formula & space group & case & method & remark & result \\
\hline
orthorhombic Al$_{2}$SiO$_{5}$ & Imm2, #44 & 300 K & ML-r²SCAN & - & anharmonic linewidth/frequency (heat-capacity-weighted, %) 0.8 \\
amorphous Ta43Te49Ag8 & - & - & ML-r2SCAN+rVV10 & a learned potential made the glass & ⟨CN⟩ 7 \\